Rough figures, taken from calculations and perturbed at random

BN (F-43m), Si on B's site next to Si on B's site
functional: approximate HSE06
binding energy (positive if they attract) (between neutral defects): 2.55 eV

alpha-quartz SiO2 (P3221), Zr on Si's site next to interstitial Na
functional: approximate HSE06
binding energy (positive if they attract) (Fermi level at the valence band's top): 0.3 eV

WSe₂ (tungsten diselenide) (#194), F diffusing interstitially, bulk 2H, 1- charge state
functional: approximate r2SCAN
remark: r2SCAN's barrier changed by -0.10 eV from the smaller supercell to the larger, so it may not be converged in the cell's size
migration barrier (within the (0 0 1) plane): 1.34 eV

CuAu-I ordered In₀.₅Ga₀.₅As (#115), Be–Zn defect pair (Be(Ga)–Zn(Ga)), ordered alloy phase
functional: approximate HSE06
binding energy (positive if they attract) (Fermi level at the valence band's top): -0.73 eV

InGaZnO4 (P2/m), Al on Ga's site next to a vacancy of Ga, an ordered alloy
functional: approximate HSE06
remark: the host may rearrange around Al_Ga–v_Ga(0); Al_Ga–v_Ga can rearrange into a lower defect; the host may rearrange around v_Ga(0); v_Ga can rearrange into a lower defect
binding energy (positive if they attract) (between neutral defects): 0 eV

GaN (gallium nitride), C–Ge defect pair (C(N)–Ge(Ga))
functional: approximate HSE06
binding energy (positive if they attract) (C_N(-1) + Ge_Ga(+1) → C_N–Ge_Ga(0)): 1.15 eV

baddeleyite-type hafnia, C–F defect pair (C(O)–Fᵢ)
functional: approximate HSE06
remark: C_O–F_i(+1) can rearrange into a lower defect; C_O–F_i can rearrange into a lower defect; F_i can rearrange into a lower defect
binding energy (positive if they attract) (C_O(+2) + F_i(-1) → C_O–F_i(+1)): 2.6 eV

ordered Hf₀.₅Zr₀.₅O₂ (#7), Si–vacancy defect pair (Si(Hf)–V(Hf)), ordered alloy phase
functional: approximate HSE06
remark: the host may rearrange around Si_Hf–v_Hf(-1); Si_Hf–v_Hf(-4) may not be converged
transition level below conduction band (-1/-4): 3.98 eV

Si₂N₂O (disilicon dinitride oxide) (#36), P at the Si position
functional: approximate HSE06
transition level above valence band (+1/-1): 5.03 eV

cubic calcium fluoride, La–H defect pair (La(Ca)–Hᵢ)
functional: approximate HSE06
binding energy (positive if they attract) (between neutral defects): 4.66 eV

diamond-cubic Ge (Fd-3m), C on Ge's site next to P on Ge's site
functional: approximate HSE06
binding energy (positive if they attract) (C_Ge(0) + P_Ge(+1) → C_Ge–P_Ge(+1)): -0.55 eV

wurtzite beryllium oxide, Li–Li defect pair (Li(Be)–Li(Be))
functional: approximate HSE06
binding energy (positive if they attract) (Fermi level at the conduction band's bottom): -0.5 eV

Si (silicon), Sn–Ni defect pair (Sn(Si)–Niᵢ)
functional: approximate HSE06
binding energy (positive if they attract) (Sn_Si(0) + Ni_i(0) + h⁺ → Sn_Si–Ni_i(+1)): 0.16 eV

GaSb (gallium antimonide), vacancy–H defect pair (V(Sb)–Hᵢ)
functional: approximate HSE06
remark: v_Sb–H_i(-1) can rearrange into a lower defect; v_Sb–H_i can rearrange into a lower defect; v_Sb can rearrange into a lower defect; the host may rearrange around H_i(-1)
binding energy (positive if they attract) (v_Sb(0) + H_i(-1) → v_Sb–H_i(-1)): 1.69 eV

hexagonal lanthana, Hf–N defect pair (Hf(La)–N(O))
functional: approximate HSE06
remark: a level of Hf_La–N_O(-1) may be missing
transition level above valence band (-1/-2): 5.04 eV

GaAs (gallium arsenide), vacancy-assisted diffusion of substitutional Se on As sites, 2- charge state
functional: approximate r2SCAN
migration barrier (in all three dimensions): 3.4 eV

cubic yttria, Hf–O defect pair (Hf(Y)–Oᵢ)
functional: approximate HSE06
binding energy (positive if they attract) (Fermi level at mid-gap): 0.28 eV

AlN (aluminum nitride), O–O defect pair (O(N)–O(N))
functional: approximate HSE06
binding energy (positive if they attract) (O_N(-1) + O_N(-1) → O_N–O_N(-2)): 0.76 eV

wurtzite ZnO (P63mc), N on O's site next to Na on Zn's site
functional: approximate HSE06
remark: N_O–Na_Zn(+4) may not be converged
transition level above valence band (+4/+2): 0.92 eV

CdTe (cadmium telluride), Cl–Cl defect pair (Cl(Te)–Cl(Te))
functional: approximate HSE06
remark: the host may rearrange around Cl_Te–Cl_Te(0)
transition level above valence band (+2/0): 1.09 eV

corundum (aluminum oxide), Ge–O defect pair (Ge(Al)–Oᵢ)
functional: approximate HSE06
transition level above valence band (+2/+1): 1.3 eV

GeO₂ (germania) (#136), vacancy-assisted diffusion of substitutional C on O sites, rutile, neutral charge state, unpaired electrons: 2
functional: approximate r2SCAN
remark: In HSE06 the form with 0 unpaired electrons is 0.08 eV lower, and its own barrier is 2.84 eV
migration barrier (in all three dimensions): 3 eV

anatase titanium dioxide (#141), Nb–vacancy defect pair (Nb(Ti)–V(Ti))
functional: approximate HSE06
remark: the host may rearrange around Nb_Ti–v_Ti(+1); the host may rearrange around v_Ti(0)
binding energy (positive if they attract) (Nb_Ti(+1) + v_Ti(0) → Nb_Ti–v_Ti(+1)): 0.44 eV

Y3Al5O12 (Ia-3d), Cu migration by the interstitial mechanism, garnet, charge +2, unpaired electrons: 1
functional: approximate r2SCAN
migration barrier (along [1 -1 -1]): 0.74 eV

zinc-blende ZnSe (F-43m), In on Zn's site next to a vacancy of Se
functional: approximate HSE06
binding energy (positive if they attract) (Fermi level at the valence band's top): -1.27 eV

zircon (ZrSiO₄), F–P defect pair (F(O)–P(Si))
functional: approximate HSE06
binding energy (positive if they attract) (between neutral defects): 3.04 eV

monoclinic zirconium dioxide (#14), Ga–Ga defect pair (Ga(Zr)–Ga(Zr))
functional: approximate HSE06
binding energy (positive if they attract) (Fermi level at mid-gap): -0.07 eV

beta-gallium(III) oxide, Hf–Li defect pair (Hf(Ga)–Li(Ga))
functional: approximate HSE06
binding energy (positive if they attract) (Hf_Ga(+1) + Li_Ga(0) → Hf_Ga–Li_Ga(+1)): 0.54 eV

zinc-blende Si₀.₅Ge₀.₅, Ga–F defect pair (Ga(Si)–Fᵢ), ordered alloy phase
functional: approximate HSE06
remark: Ga_Si–F_i can rearrange into a lower defect; F_i can rearrange into a lower defect
binding energy (positive if they attract) (Fermi level at the conduction band's bottom): -0.33 eV

InP (indium phosphide), C–S defect pair (C(P)–S(P))
functional: approximate HSE06
binding energy (positive if they attract) (C_P(-1) + S_P(+1) → C_P–S_P(0)): 0.89 eV

Sc₂O₃ (scandia) (#206), vacancy-assisted diffusion of substitutional Sn on Sc sites, bixbyite, 2- charge state
functional: approximate r2SCAN
migration barrier (in all three dimensions): 2.47 eV

Cu2O (Pn-3m), H migration by the interstitial mechanism, cuprite, charge -1
functional: approximate r2SCAN
remark: The lowest form's or the saddle's largest moves, in the smaller cell and then in HSE06, add up to over 0.8 Å, so HSE06's value is less sure
migration barrier (in all three dimensions): 0.26 eV